These calculated values have been blurred a little, so none is exact

approximate HSE06 run on monoclinic HfO2, 1NN complex of the La_Hf substitutional defect with substitutional Ba on the Hf site (remark: the host may rearrange around Ba_Hf–La_Hf(0); the host may rearrange around Ba_Hf(+1); a lower state of Ba_Hf(+1) may be missing; the host may rearrange around La_Hf(+2)) finished: binding energy for E_F pinned at the host's own trapped hole's level = -0.67 eV